{"formula": "LaCoF6", "sg": "R3, No. 146", "xc": "ML-DFT-r2SCAN", "separation of the two highest valence bands in the VBM spin channel [eV]": 0.01}
{"formula": "La2CeN4", "sg": "Pbam", "xc": "ML-DFT-r2SCAN", "separation of the two highest valence bands in the VBM spin channel [eV]": 0.01}
{"formula": "La2NiMnO6", "sg": "C2/m, No. 12", "xc": "ML-r²SCAN+U", "separation of the two highest valence bands in the VBM spin channel [eV]": 0.09}
{"formula": "RbCa2Cr2H11", "sg": "I4/mmm, No. 139", "xc": "ML-DFT-r2SCAN", "separation of the two highest valence bands in the VBM spin channel [eV]": 0.00}
{"formula": "RaCuGe2O6", "sg": "I4/mmm, No. 139", "xc": "ML-DFT-r2SCAN", "separation of the two highest valence bands in the VBM spin channel [eV]": 0.39}
{"formula": "Rb2AcUSb4", "sg": "P2/m, No. 10", "xc": "ML-r²SCAN+rVV10", "separation of the two highest valence bands in the VBM spin channel [eV]": 0.06}
{"formula": "Fr2LiFeH6", "sg": "P-3m1, No. 164", "xc": "ML-DFT-r2SCAN", "separation of the two highest valence bands in the VBM spin channel [eV]": 0.06}
{"formula": "Rb3Sc2US6", "sg": "C2/m, No. 12", "xc": "ML-r²SCAN+rVV10", "separation of the two highest valence bands in the VBM spin channel [eV]": 0.00}
{"formula": "BaCrF4", "sg": "I4/mcm, No. 140", "xc": "ML-r²SCAN+U", "separation of the two highest valence bands in the VBM spin channel [eV]": 0.00}
{"formula": "Sr3MnSi2O9", "sg": "P-3m1, No. 164", "xc": "ML-r²SCAN+U", "separation of the two highest valence bands in the VBM spin channel [eV]": 0.00}
{"formula": "Na6MnTe4", "sg": "P63mc, No. 186", "xc": "ML-r²SCAN+rVV10", "separation of the two highest valence bands in the VBM spin channel [eV]": 0.01}
{"formula": "TlNpSe2H", "sg": "P21/m", "xc": "ML-r²SCAN+rVV10", "separation of the two highest valence bands in the VBM spin channel [eV]": 0.08}
{"formula": "HfZn4CrN6", "sg": "P-1, No. 2", "xc": "ML-DFT-r2SCAN", "separation of the two highest valence bands in the VBM spin channel [eV]": 0.08}
{"formula": "Cs6Sm2Ru2Cl2O9", "sg": "P-42m", "xc": "ML-DFT-r2SCAN", "separation of the two highest valence bands in the VBM spin channel [eV]": 0.01}
{"formula": "Ni2CeWO6", "sg": "C2/m, No. 12", "xc": "ML-r²SCAN+U", "separation of the two highest valence bands in the VBM spin channel [eV]": 1.33}
{"formula": "FrTlRuF6", "sg": "P42/m, No. 84", "xc": "ML-DFT-r2SCAN", "separation of the two highest valence bands in the VBM spin channel [eV]": 0.04}
{"formula": "NiMnO3", "sg": "R3c", "xc": "ML-r²SCAN+U", "separation of the two highest valence bands in the VBM spin channel [eV]": 0.01}
{"formula": "CaMoF6", "sg": "C2/m, No. 12", "xc": "ML-r²SCAN+U", "separation of the two highest valence bands in the VBM spin channel [eV]": 0.01}
{"formula": "BaCu3(PO4)6", "sg": "P1, No. 1", "xc": "ML-r²SCAN+U", "separation of the two highest valence bands in the VBM spin channel [eV]": 0.06}
{"formula": "BaSr2Fe2W2O12", "sg": "Ia-3, No. 206", "xc": "ML-r²SCAN+U", "separation of the two highest valence bands in the VBM spin channel [eV]": 0.00}
{"formula": "InCrCl6", "sg": "C2, No. 5", "xc": "ML-r²SCAN+U+rVV10", "separation of the two highest valence bands in the VBM spin channel [eV]": 0.04}
{"formula": "Ba3Cr2MoO9", "sg": "P-3m1, No. 164", "xc": "ML-r²SCAN+U", "separation of the two highest valence bands in the VBM spin channel [eV]": 0.01}
{"formula": "CsCoInCl6", "sg": "C2, No. 5", "xc": "ML-r²SCAN+U+rVV10", "separation of the two highest valence bands in the VBM spin channel [eV]": 0.02}
{"formula": "Sc2ZnCr6P4O22", "sg": "R3, No. 146", "xc": "ML-r²SCAN+U", "separation of the two highest valence bands in the VBM spin channel [eV]": 0.04}